Task: estimate the ML-r²SCAN result for a-SiO2 with a Ta3Mg overlayer (remark: a learned potential made the glass).
Answer: work per unit area to separate the interface without relaxation 1.6 J/m2

Q: What does ML-r²SCAN give for a-HfO2 with a crystalline Zr3TaN4 overlayer, interfacial oxygen 7 nm⁻² (remark: a learned potential made the glass)?
A: The work per unit area to separate the interface without relaxation is 4.7 J/m2.

Task: estimate the ML-r²SCAN result for a-ZrO2 with a Sb3Y overlayer (remark: a learned potential made the glass).
Answer: work per unit area to separate the interface without relaxation 1.5 J/m2

Task: estimate the ML-r²SCAN result for a-Al2O3 with a crystalline W3HfN4 overlayer, interfacial oxygen 4.5 nm⁻² (remark: a learned potential made the glass).
Answer: work per unit area to separate the interface without relaxation 3.8 J/m2

Q: What does ML-r²SCAN give for a-ZrO2 with a crystalline NbAlN2 overlayer (remark: a learned potential made the glass)?
A: The work per unit area to separate the interface without relaxation is 3.1 J/m2.

Q: What does ML-r²SCAN give for a-ZrO2 with a crystalline Mo3Ti overlayer, interfacial oxygen 2 nm⁻² (remark: a learned potential made the glass)?
A: The work per unit area to separate the interface without relaxation is 3.2 J/m2.

Q: What does ML-r²SCAN give for a-ZrO2 with a Ta3Bi overlayer (remark: a learned potential made the glass)?
A: The work per unit area to separate the interface without relaxation is 0.8 J/m2.

Task: estimate the ML-r²SCAN result for a-HfSiO4 with a Ca3Pt overlayer, interfacial oxygen 7 nm⁻² (remark: a learned potential made the glass).
Answer: work per unit area to separate the interface without relaxation 2.3 J/m2

Q: What does ML-r²SCAN give for a-SiO2 with a Zr3Mn overlayer (remark: a learned potential made the glass)?
A: The work per unit area to separate the interface without relaxation is 2.9 J/m2.

Task: estimate the ML-r²SCAN result for Rh3Y on amorphous Al2O3 (remark: a learned potential made the glass).
Answer: work per unit area to separate the interface without relaxation 2.4 J/m2

Q: What does ML-r²SCAN give for a-ZrO2 with a crystalline AlIr overlayer (remark: a learned potential made the glass)?
A: The work per unit area to separate the interface without relaxation is 2.9 J/m2.

Q: What does ML-r²SCAN give for a-HfO2 with a ScGa overlayer (remark: a learned potential made the glass)?
A: The work per unit area to separate the interface without relaxation is 3.2 J/m2.

Task: estimate the ML-r²SCAN result for a-Al2O3 with a crystalline V3WN4 overlayer (remark: a learned potential made the glass).
Answer: work per unit area to separate the interface without relaxation 1.4 J/m2

Task: estimate the ML-r²SCAN result for MgNb on amorphous HfO2 with 7 O/nm² between them (remark: a learned potential made the glass).
Answer: work per unit area to separate the interface without relaxation 3.1 J/m2

Q: What does ML-r²SCAN give for a-Al2O3 with a BeNb overlayer (remark: a learned potential made the glass)?
A: The work per unit area to separate the interface without relaxation is 2.7 J/m2.

Q: What does ML-r²SCAN give for largely disordered RhNb on amorphous Al2O3 (remark: a learned potential made the glass)?
A: The work per unit area to separate the interface without relaxation is 3.3 J/m2.